| Formula | Space group | System | Theory | Remark | ΔH_f (E_F = E_VBM + E_g/2) [eV] |
|---|---|---|---|---|---|
| Al4C2SeS | I-4 | Zr on C's site, in the growth that favours it most | ML-r2SCAN with HSE06 band edges | further charges may be stable | 3.86 |